Surrogate-model predictions for materials that may not exist (not calculations).

orthorhombic CdCaNa$_{2}$As$_{2}$ (Pmc2$_{1}$, #26)
functional: ML-r2SCAN with spin–orbit coupling
SOC-induced conduction-band spin splitting: 0.0 meV

orthorhombic ordered Rb$_{0.25}$Na$_{0.75}$Te$_{0.75}$Se$_{0.25}$S$_{3}$Au (Cmcm, #63)
functional: ML-r2SCAN with spin–orbit coupling
SOC-induced conduction-band spin splitting: 0.0 meV

rhombohedral In$_{2}$CaK$_{7}$B$_{15}$O$_{30}$ (R32, #155)
functional: ML-r2SCAN with spin–orbit coupling
SOC-induced conduction-band spin splitting: 0.0 meV

triclinic C$_{26}$H$_{36}$N$_{2}$O$_{6}$As$_{2}$ (P$\bar{1}$, #2)
functional: ML-r2SCAN with spin–orbit coupling
SOC-induced conduction-band spin splitting: 0.0 meV

orthorhombic Co$_{4}$OS$_{5}$ (Pmmn, #59)
functional: ML-r2SCAN with spin–orbit coupling
SOC-induced conduction-band spin splitting: 0.0 meV

triclinic C$_{10}$H$_{4}$ClMnO$_{4}$S (P$\bar{1}$, #2)
functional: ML-r2SCAN with spin–orbit coupling
SOC-induced conduction-band spin splitting: 0.0 meV

trigonal Rb$_{3}$As$_{5}$O$_{9}$ (P31m, #157)
functional: ML-r2SCAN with spin–orbit coupling
SOC-induced conduction-band spin splitting: 0.1 meV

trigonal Sn$_{2}$PdRa$_{3}$O$_{9}$ (P$\bar{3}$m1, #164)
functional: ML-r2SCAN with spin–orbit coupling
SOC-induced conduction-band spin splitting: 0.0 meV